{"formula": "Mn5In10As6Ir2Au", "sg": "#164", "xc": "ML-DFT (r2SCAN)", "13 component of the elastic stiffness tensor in Voigt notation [GPa]": 48}
{"formula": "LiSr2TcO6", "sg": "#14", "xc": "ML-DFT (r2SCAN)", "13 component of the elastic stiffness tensor in Voigt notation [GPa]": 61}
{"formula": "Cu2PdAlSe4", "sg": "I-42m", "xc": "ML-DFT (r2SCAN)", "13 component of the elastic stiffness tensor in Voigt notation [GPa]": 68}
{"formula": "Zr6Ru5Pd", "sg": "#71", "xc": "ML-DFT (r2SCAN)", "13 component of the elastic stiffness tensor in Voigt notation [GPa]": 139}
{"formula": "Zr3Sn7O20", "sg": "Cmmm", "xc": "ML-DFT (r2SCAN)", "13 component of the elastic stiffness tensor in Voigt notation [GPa]": 145}
{"formula": "Mo3In5", "sg": "#47", "xc": "ML-DFT (r2SCAN)", "13 component of the elastic stiffness tensor in Voigt notation [GPa]": 70}
{"formula": "Ca2In", "sg": "P-6m2", "xc": "ML-DFT (r2SCAN)", "13 component of the elastic stiffness tensor in Voigt notation [GPa]": 17}
{"formula": "MgIrS2", "sg": "R-3m", "xc": "ML-r2SCAN+rVV10", "13 component of the elastic stiffness tensor in Voigt notation [GPa]": 69}